Values estimated by a neural network for real and hypothetical materials (not first-principles results).

| Crystal | Space group | Theory | Electronic contribution to the dielectric constant |
|---|---|---|---|
| Ca1 Ce2 S4 | Cm | ML-r2SCAN+U and HSE06 | 5.59 |